Values estimated by a neural network for known or invented materials (not calculations):

At the ML-r²SCAN+rVV10 level, K(110) on NiGe(111) (MnP structure) (remark: this method failed a lab check) shows an interfacial cleavage energy of 1.2 J m-2. At the ML-r²SCAN+rVV10 level, 86.4ZrO2·13.6La2O3 glass (remark: a learned potential made the glass) shows an energy of formation of -3.7 eV atom⁻¹. According to ML-DFT-r2SCAN, YVO4 (I41/a) has a direction-averaged coefficient of linear thermal expansion (CLTE) at 300 K of 7 10⁻⁶/K. According to ML-DFT-r2SCAN, Ca8RuIr2Pt (P-6m2) has a formation energy of -0.3 eV atom⁻¹. At the ML model of a dielectric-dependent hybrid + SOC level, the CaSnO3/KTaxNb1−xO3 (x = 0.75) heterojunction, pseudomorphic on NdScO3(001) (remark: this method failed a lab check) shows a VBM of the first layer relative to the second layer of -0.7 eV. According to ML-HSE06 + SOC, the Si1−xGex (x = 0.8125)/Si1−xGex (x = 0.25) heterojunction, pseudomorphic on Si(001) (remark: this method failed a lab check) has a VBM of the first layer relative to the second layer of 0.6 eV. According to ML-r²SCAN and r²SCAN+rVV10, orthorhombic Ag2CdGeSe2S2 (Fmm2) has an electronic dielectric constant of 7.7. According to ML-DFT-HSE06, monoclinic Cu2TaTeSe2 (C2/m) has a predicted band-gap energy of 0.1 eV.